Surrogate-model predictions for known or invented materials (not calculations).

ML-r2SCAN meta-GGA run on Cr1 Cs1 O7 Rb1 Se1 [C2/c] finished: electron polaron mass = 14.0 m_e
ML-r2SCAN+rVV10 and r2SCAN run on SbGeSe3 [R-3] finished: electron polaron mass = 0.128 m_e
ML-r2SCAN meta-GGA run on Ag1 Be2 S4 Sc1 [I-42m] finished: electron polaron mass = 0.93 m_e
ML-r2SCAN meta-GGA run on Ca2 Ga1 Mg2 P3 [P6₃/mmc] finished: electron polaron mass = 0.51 m_e
ML-r2SCAN+rVV10 and r2SCAN run on Ra4Ba4PtHf7O24 [P3m1] finished: electron polaron mass = 4.1 m_e
ML-r2SCAN meta-GGA run on Ba2 Nb2 O7 [Cmc2₁] finished: electron polaron mass = 4.7 m_e
ML-r2SCAN meta-GGA run on nickel gallate (NiGa₂O₄) [Fd-3m] finished: electron polaron mass = 0.363 m_e
ML-r2SCAN+rVV10 and r2SCAN run on As1 Bi1 Ge1 Rb1 S7 Sc1 [P4/nmm] finished: electron polaron mass = 0.81 m_e